Surrogate-model predictions

alpha-tin(II) oxide, complex formed by chlorine on the oxygen site and carbon in an interstitial position (Cl$_\text{O}$–C$_\text{i}$) / ML-predicted HSE06 (remark: shallow levels aren't counted) / (+/3+) defect level above the top of the valence band: 0.15 eV
monoclinic zirconium(IV) oxide (space group No. 14), complex formed by indium on the zirconium site and magnesium on the zirconium site (InZr–MgZr) / estimated HSE06 (remark: shallow levels aren't counted) / (−/0) defect level above the top of the valence band: 1.01 eV
magnesium monoxide, complex formed by titanium on the magnesium site and nitrogen in an interstitial position (Ti$_\text{Mg}$–N$_\text{i}$) / estimated HSE06 (remark: shallow levels aren't counted) / (−/0) defect level above the top of the valence band: 5.78 eV
β-Ga2O3 (space group C2/m), Cl on O's site next to P on Ga's site / estimated HSE06 (remark: shallow levels aren't counted) / (+/3+) defect level above the top of the valence band: 2.94 eV
monoclinic hafnium(IV) oxide (space group No. 14), complex formed by carbon on the oxygen site and manganese on the hafnium site (CO–MnHf) / surrogate HSE06 (remark: shallow levels aren't counted) / (−/+) defect level above the top of the valence band: 3.56 eV
elemental silicon, complex formed by carbon in an interstitial position and cobalt in an interstitial position (C$_\text{i}$–Co$_\text{i}$) / surrogate HSE06 (remark: shallow levels aren't counted) / (0/+) defect level above the top of the valence band: 0.53 eV
rutile tin(IV) oxide, complex formed by nitrogen on the oxygen site and nickel in an interstitial position (N$_\text{O}$–Ni$_\text{i}$) / ML-HSE06 (remark: shallow levels aren't counted) / (+/2+) defect level above the top of the valence band: 1.21 eV
bixbyite In2O3 (space group Ia-3), Mo on In's site next to interstitial N / ML-estimated HSE06 (remark: shallow levels aren't counted) / (4+/5+) defect level above the top of the valence band: 0.15 eV
gallium(III) arsenide, complex of a bromine-on-arsenic substitution and a silicon-on-arsenic substitution / estimated HSE06 (remark: shallow levels aren't counted) / (−/+) defect level above the top of the valence band: 1.26 eV
wurtzite AlN (space group P63mc), As on N's site next to interstitial Cr / surrogate HSE06 (remark: shallow levels aren't counted) / (0/+) defect level above the top of the valence band: 3.84 eV
diamond (carbon), complex formed by a carbon self-interstitial and fluorine in an interstitial position (C$_\text{i}$–F$_\text{i}$) / estimated HSE06 (remark: shallow levels aren't counted) / (2−/−) defect level above the top of the valence band: 5.14 eV
alpha-calcium difluoride, complex formed by a calcium monovacancy and nickel in an interstitial position (V$_\text{Ca}$–Ni$_\text{i}$) / ML-HSE06 (remark: shallow levels aren't counted) / (2−/−) defect level above the top of the valence band: 6.44 eV
alpha-aluminum(III) oxide (space group No. 167), complex formed by bromine on the oxygen site and zinc on the aluminum site (BrO–ZnAl) / ML-predicted HSE06 (remark: shallow levels aren't counted) / (2−/0) defect level above the top of the valence band: 7.84 eV
zinc monoselenide, complex formed by carbon on the selenium site and oxygen on the selenium site (CSe–OSe) / estimated HSE06 (remark: shallow levels aren't counted) / (0/2+) defect level above the top of the valence band: 0.17 eV
tungstenite (tungsten(IV) sulfide) (space group No. 194), complex formed by hafnium on the tungsten site and molybdenum on the tungsten site (HfW–MoW) / ML-HSE06 (remark: shallow levels aren't counted) / (2−/−) defect level above the top of the valence band: 0.6 eV
h-boron nitride (space group No. 194), complex formed by silicon on the nitrogen site and nickel in an interstitial position (Si$_\text{N}$–Ni$_\text{i}$) / surrogate HSE06 (remark: shallow levels aren't counted) / (−/0) defect level above the top of the valence band: 3.84 eV
Si2N2O (space group Cmc21), O on N's site next to interstitial K / ML-estimated HSE06 (remark: shallow levels aren't counted) / (0/2+) defect level above the top of the valence band: 3.15 eV
zircon (ZrSiO$_{4}$), complex formed by beryllium on the silicon site and yttrium on the zirconium site (BeSi–YZr) / surrogate HSE06 (remark: shallow levels aren't counted) / (3−/2−) defect level above the top of the valence band: 2.14 eV
gallium mononitride, complex formed by silicon on the gallium site and a gallium monovacancy (SiGa–VGa) / estimated HSE06 (remark: shallow levels aren't counted) / (−/0) defect level above the top of the valence band: 1.49 eV
monoclinic hafnium zirconate (space group No. 7), complex formed by selenium on the oxygen site and tungsten on the hafnium site (SeO–WHf), ordered alloy / estimated HSE06 (remark: shallow levels aren't counted) / (+/2+) defect level above the top of the valence band: 3.15 eV
rhombohedral LaAlO3 (space group R-3c), Ca on Al's site next to Ge on Al's site / estimated HSE06 (remark: shallow levels aren't counted) / (+/2+) defect level above the top of the valence band: 0.37 eV
gallium monophosphide, complex formed by a gallium monovacancy and copper in an interstitial position (V$_\text{Ga}$–Cu$_\text{i}$) / surrogate HSE06 (remark: shallow levels aren't counted) / (−/0) defect level above the top of the valence band: 0.41 eV
rutile titanium(IV) oxide (space group No. 136), complex formed by iron on the titanium site and niobium on the titanium site (FeTi–NbTi) / surrogate HSE06 (remark: shallow levels aren't counted) / (−/0) defect level above the top of the valence band: 3.01 eV
germanium, complex formed by a bismuth substitutional and lithium in an interstitial position (Bi$_\text{Ge}$–Li$_\text{i}$) / estimated HSE06 (remark: shallow levels aren't counted) / (0/2+) defect level above the top of the valence band: 0.58 eV